Cs3K3Gd2F12 (C2/m), 300 K
functional: ML-r²SCAN
median phonon MFP for thermal transport: 10 nm

MnSnF6 (C2/c)
functional: ML-r²SCAN
spacing of the two lowest conduction bands in the spin channel of the CBM: 1.5 eV